Estimates for ideal, clean interfaces

Calculations on InAs(100) on an AlSb(100) substrate with ML-estimated r²SCAN+rVV10 yield a work of separation of 1.97 J/m2. Calculations on ScTe(10-10) on a Pt(110) substrate with ML-estimated r²SCAN+rVV10 yield a work of separation of 2.69 J/m2. Calculations on Ba3As2O8(01-12) on a BaSiN2(010) substrate with ML-estimated r²SCAN+rVV10 yield a work of separation of 0.79 J/m2. With ML-estimated r²SCAN+rVV10, we obtain for Sn(100) on a BaMoO3(100) substrate a work of separation of 1.13 J/m2. With ML-estimated r²SCAN+rVV10, we obtain for Nb(110) bonded to InTaO4(010) (remark: this method failed a lab check: a work of adhesion's change between two substrates) a work of separation of 2.71 J/m2. Calculations on Sr2SnS4(100) on a BaZrN2(001) substrate with ML-estimated r²SCAN+rVV10 yield a work of separation of 0.74 J/m2. With ML-estimated r²SCAN+rVV10, we obtain for Tl(0001) bonded to Ru-terminated RuSi(111) (remark: this method has passed no lab check, and failed one on pairs that react) a work of separation of 1.86 J/m2. Calculations on Pm-3m NbIr3(111) on Im-3m Nb(100) with ML-estimated r²SCAN+rVV10 yield a work of separation of 4.78 J/m2. With ML-estimated r²SCAN+rVV10, we obtain for BaZnOS(010) on a Ca4P2O(001) substrate a work of separation of 0.39 J/m2. Calculations on Mo3Al2C(110) on a Bi2S3(100) substrate with ML-estimated r²SCAN+rVV10 (remark: this method failed a lab check: work of separation) yield a work of separation of 1.74 J/m2. Calculations on Cmcm YGe3(001) on Pbam Ru5Si3(010) with ML-estimated r²SCAN+rVV10 yield a work of separation of 3.15 J/m2. Calculations on CuZn(110) on Ga-ended Ti2GaC(0001) (211 MAX structure) with ML-estimated r²SCAN+rVV10 (remark: this method has passed no lab check, and failed one on pairs that react) yield a work of separation of 2.62 J/m2. With ML-estimated r²SCAN+rVV10, we obtain for Pmmn Cu3Sn(100) on Pc Ag2ZnSiO4(010) (remark: this method failed a lab check: work of separation) a work of separation of 1.35 J/m2. With ML-estimated r²SCAN+rVV10, we obtain for FeAl6(100) on a tetragonal GeO2(110) substrate (remark: this method failed a lab check: work of separation) a work of separation of 1.7 J/m2. With ML-estimated r²SCAN+rVV10, we obtain for HfTe2(0001) on an YIr2(111) substrate a work of separation of 1.71 J/m2. Calculations on Nb2GaC(0001) on a VB2(10-11) substrate with ML-estimated r²SCAN+rVV10 yield a work of separation of 5.01 J/m2.